Surrogate-model predictions

Ce(001) on Ta-ended TaN(10−11) (tungsten carbide structure) by surrogate r2SCAN+rVV10 (remark: this method has passed no lab check, and failed one on pairs that react) -> work of separation W_sep 3.2 J/m^2